# Output of a DFT surrogate for known or invented materials (not simulated directly)

When La2Co4Cu5Ag (Pmmm, no. 47) is calculated with ML-r²SCAN, the ε2^inter(1.5 eV) is 28.9. When Cu3In (R-3m, no. 166) is calculated with ML-r²SCAN, the ε2^inter(1.5 eV) is 13.3. We ran ML-r2SCAN+rVV10 on BaAu2Si2 (P4/nmm, no. 129) and found that its ε2^inter(1.5 eV) is 16.0. We ran ML-r²SCAN on SrZn9Ga3 (C2/m) and found that its ε2^inter(1.5 eV) is 49.3. We ran ML-r²SCAN on La2Pt5B4 (C2/m, no. 12) and found that its ε2^inter(1.5 eV) is 20.4. When ZnRh4Sb3 (R3m, no. 160) is calculated with ML-r2SCAN+rVV10, the ε2^inter(1.5 eV) is 19.4. When CoZn7 (Fm-3m, no. 225) is calculated with ML-r²SCAN, the ε2^inter(1.5 eV) is 37.7. We ran ML-r²SCAN on La3Ta2Nb3N8 (P42/mmc, no. 131) and found that its ε2^inter(1.5 eV) is 16.8. We ran ML-r²SCAN on La2RhCuC (P4/mmm) and found that its ε2^inter(1.5 eV) is 19.2. We ran ML-r²SCAN on VFeCu4Ni11 (I4/mmm, no. 139) and found that its ε2^inter(1.5 eV) is 44.5. When La8Gd6Y4Bi3Se3 (Cm) is calculated with ML-r2SCAN+rVV10, the ε2^inter(1.5 eV) is 21.3. We ran ML-r²SCAN on La2Pd4BaAs3 (P-4m2, no. 115) and found that its ε2^inter(1.5 eV) is 12.7. When SrMn (P63/mmc, no. 194) is calculated with ML-r²SCAN, the ε2^inter(1.5 eV) is 14.1. When MgIn4Ga (C2/c, no. 15) is calculated with ML-r²SCAN, the ε2^inter(1.5 eV) is 39.1. We ran ML-r²SCAN on Pd5Ag (P4/mmm, no. 123) and found that its ε2^inter(1.5 eV) is 25.2. When KTe2O6 (Fd-3m, no. 227) is calculated with ML-r²SCAN, the ε2^inter(1.5 eV) is 1.83. When Ca3Ag2In9 (Immm, no. 71) is calculated with ML-r²SCAN, the ε2^inter(1.5 eV) is 37.5. We ran ML-r²SCAN on niobium monosulfide (Pnma, no. 62) and found that its ε2^inter(1.5 eV) is 22.5. We ran ML-r2SCAN+rVV10 on La4Y8SiTe7Se4 (P2/m, no. 10) and found that its ε2^inter(1.5 eV) is 4.61. We ran ML-r²SCAN on NiZnGa2 (Cmcm) and found that its ε2^inter(1.5 eV) is 28.4. When Ba2MgSn2 (C2/m) is calculated with ML-r²SCAN, the ε2^inter(1.5 eV) is 15.8. When Ra3Lu2Fe14As10 (I4/mmm, no. 139) is calculated with ML-r²SCAN, the ε2^inter(1.5 eV) is 18.3. We ran ML-r2SCAN+U on CoRh2IrO8 (P2/m, no. 10) and found that its ε2^inter(1.5 eV) is 6.8. When O2TiCo5B2 (P4/mbm) is calculated with ML-r²SCAN, the ε2^inter(1.5 eV) is 23.7.